Output of a DFT surrogate for known or invented materials:

| crystal | space group | case | method | remark | result |
|---|---|---|---|---|---|
| Ca5SrO6 | #12 | Se_O center | ML-HSE06 | further charges may be stable | acceptor level (-/0) above Ev 5.44 eV |
| Cu(111)/1L PdSe2 | - | - | ML-r2SCAN+rVV10 with HSE06 band edges | this method failed a lab check | n-type Schottky barrier 0.91 eV |